Throughout this document, values are a machine-learned model's estimates of what the named functional would produce, not calculations or measurements. Some random noise has been added.

Result for a chlorine substitutional on oxygen complexed with a fluorine substitutional on oxygen in corundum (aluminium oxide), ML-HSE06 level, E_bind for neutral defects (isolated defects minus complex): -0.20 eV.
Within the ML-HSE06 approximation, the association energy (neutral pair from neutral constituents, isolated defects minus complex) for sulfur in an interstitial position adjacent to a silver dopant on a calcium site in cubic calcium difluoride takes the value about 3.21 eV.
The ML-HSE06 binding energy for neutral defects (energy cost of separating the pair) for a pair made of Cl on the S site and a Li interstitial defect (Cl_S–Li_i) in zincblende ZnS (F-43m) is 0.8 eV.
Method: ML-HSE06; property: binding energy of the complex (positive means attraction) for neutral pair from neutral constituents; structure: La on Cu's site next to Sb on O's site in Cu2O (Pn-3m); value: 0.8 eV.
The ML-HSE06 value of the association energy (positive means attraction) for neutral pair from neutral constituents for the Mn(i)–Zr(i) pair in ZrSiO4 (I41/amd) is 0.4 eV.
What does ML-HSE06 give for the binding energy of the complex (positive if bound) for neutral pair from neutral constituents of Ag on B's site next to Si on N's site in h-BN (P63/mmc)? 5.53 eV.
When the 1NN complex of substitutional gold on the Te site with one platinum atom adsorbed on the sheet in single-layer MoTe2 is treated with ML-HSE06, the neutral binding energy (referenced to the two isolated neutral defects, positive if pairing is favoured) is about 0.83 eV.
The ML-HSE06 binding energy of the complex (energy released on pairing) for neutral defects for Pt in an interstitial position next to F substituting for O (Pt_i–F_O) in cubic scandium sesquioxide is 0.5 eV.
The association energy (neutral defects, energy cost of separating the pair) obtained with ML-HSE06 for the complex formed by an interstitial sulfur atom and an interstitial oxygen atom (Sᵢ–Oᵢ) in 3C-silicon carbide (F4̄3m) is 1.3 eV.
In ML-HSE06, the binding energy (neutral pair from neutral constituents, positive means attraction) associated with the complex formed by an As substitutional on Al and a Se substitutional on O in theta-Al2O3 is 0.7 eV.
The value we adopt for the ML-HSE06 binding energy E_b for neutral defects (isolated defects minus complex) of a vacancy of O next to Mn on Zr's site in ZrSiO4 (I41/amd) is about 4.1 eV.
Estimated binding energy of the complex (positive if bound) for neutral pair from neutral constituents for a pair made of the Hf interstitial and the Ru interstitial (Hf(i)–Ru(i)) in InP (indium monophosphide) (ML-HSE06): 2.4 eV.
Based on ML-HSE06, the association energy (positive means attraction) for neutral defects for an arsenic dopant on an oxygen site adjacent to an antimony dopant on an oxygen site in dicopper oxide (Cu2O) (Pn-3m) is estimated at about 0.1 eV.
ML-HSE06 puts the binding energy (positive if they attract) (between neutral defects) for an interstitial lithium atom next to fluorine replacing oxygen in MgO at 0.28 eV.
